1. YInO3/LaScO3 on Sr0.5Pb0.5ZrO3(001): an ML model of a dielectric-dependent hybrid with spin–orbit coupling (remark: this method failed a lab check) conduction band step from YInO3 to LaScO3 1.33 eV
2. β-(AlxGa1−x)2O3 (x = 0.375)/β-AlxIn1−xGaO3 (x = 0.75) heterojunction, (−201) orientation, at the in-plane lattice constant of β-Al0.5Ga1.5O3: an ML model of a dielectric-dependent hybrid with spin–orbit coupling (remark: this method failed a lab check) conduction band step from β-Al0.75Ga1.25O3 to β-Al0.75In0.25GaO3 -0.09 eV
3. CaSnxTi1−xO3 (x = 0.25)/LaAlxLu1−xO3 (x = 0.75) heterojunction, (001) orientation, at the in-plane lattice constant of KTaO3: an ML model of a dielectric-dependent hybrid with spin–orbit coupling (remark: this method failed a lab check) conduction band step from CaSn0.25Ti0.75O3 to LaAl0.75Lu0.25O3 2.37 eV
4. β-Ga2O3/β-Al0.75In0.5Ga0.75O3 on β-AlIn0.5Ga0.5O3(−201): an ML model of a dielectric-dependent hybrid with spin–orbit coupling (remark: this method failed a lab check) conduction band step from β-Ga2O3 to β-Al0.75In0.5Ga0.75O3 0.32 eV
5. β-Al0.5In0.25Ga1.25O3/β-AlxIn1−xGaO3 (x = 0.75) heterojunction, (−201) orientation, at the in-plane lattice constant of β-Al2O3: an ML model of a dielectric-dependent hybrid with spin–orbit coupling (remark: this method failed a lab check) conduction band step from β-Al0.5In0.25Ga1.25O3 to β-Al0.75In0.25GaO3 0.28 eV
6. β-Al1.25In0.25Ga0.5O3/β-Al1.5Ga0.5O3 on β-AlIn0.5Ga0.5O3(001): an ML model of a dielectric-dependent hybrid with spin–orbit coupling (remark: this method failed a lab check) conduction band step from β-Al1.25In0.25Ga0.5O3 to β-Al1.5Ga0.5O3 0.56 eV
7. Sr0.5Pb0.5TiO3/BiGa0.5In0.5O3 on NdGaO3(001): an ML model of a dielectric-dependent hybrid with spin–orbit coupling (remark: this method failed a lab check) conduction band step from Sr0.5Pb0.5TiO3 to BiGa0.5In0.5O3 0.80 eV
8. NaSbO3/CaSnO3 on LaIn0.25Y0.75O3(001): an ML model of a dielectric-dependent hybrid with spin–orbit coupling (remark: this method failed a lab check) conduction band step from NaSbO3 to CaSnO3 1.52 eV